Values estimated by a neural network for real and hypothetical materials.

ML-r2SCAN run on ordered Ga1.5In0.5O3 (1 1 1) surface [Pcca, orthorhombic] finished: surface energy σ = 1.2 J m⁻²
ML-r2SCAN run on Ti6Ga3Co12Si3PoGe2 (1 0 1) surface [Cmm2, orthorhombic] finished: surface energy σ = 1.9 J m⁻²
ML-r2SCAN run on Cs2InAlO4 (10-12) surface [P-3m1, trigonal] finished: surface energy σ = 0.4 J m⁻²
ML-r2SCAN run on LuHgIn [P63mc], (11-20) surface finished: surface energy σ = 1.1 J m⁻²